These calculated values have been blurred a little, so none is exact

With approximate HSE06, we obtain for Al on Zr's site next to Sc on Hf's site in HfZrO4 [Pc] (an ordered alloy) (remark: Al_Zr–Sc_Hf(+2) can rearrange into a lower defect; the host may rearrange around Al_Zr–Sc_Hf(+2); Al_Zr–Sc_Hf can rearrange into a lower defect; the host may rearrange around Al_Zr(+1); the host may rearrange around Sc_Hf(+1)) a fixed-charge binding energy (q = +2) of 0.93 eV.